Estimated by a model fitted to DFT

Crystal	Symmetry	System	Method	Remark	Result
wurtzite GaN	-	N_i defect in the first coordination shell of one Ca atom in place of a host Ga atom	ML-predicted HSE06	-	fixed-charge binding energy (q = 0) 0.91 eV
4H-SiC	P63mc	S occupying one Si site immediately neighbouring one La atom in place of a host C atom	ML-estimated HSE06	-	binding energy for E_F pinned at mid-gap 2.35 eV
Si2N2O	-	interstitially diffusing Bi, q = 0, orthorhombic	ML-estimated HSE06	-	migration barrier 0.85 eV
zinc-blende CdTe	-	As at a site normally held by Te paired with C substituting for Te at nearest-neighbour distance	ML-estimated HSE06	shallow levels aren't counted	+1/-1 level relative to the VBM 0.39 eV
baddeleyite (ZrO2)	-	nearest-neighbour configuration of the Cu-on-Zr substitution and Al occupying one Zr site	surrogate HSE06	shallow levels aren't counted	transition level above valence band (-3/-4) 3.28 eV
hafnon, HfSiO4	-	C atom occupying an O site next to a vacant O site	estimated HSE06	shallow levels aren't counted	transition level for +8/+6 relative to the VBM 1.23 eV
cubic InP	F-43m	Sn substituting for In paired with one Ca atom in place of a host In atom at nearest-neighbour distance	surrogate HSE06	-	binding energy (positive if they attract) (between neutral defects) 1.65 eV
β-Ga2O3	-	single Te atom replacing O paired with the In-on-Ga substitution at nearest-neighbour distance	estimated HSE06	-	binding energy when E_F lies at the host's own trapped hole's level 0.01 eV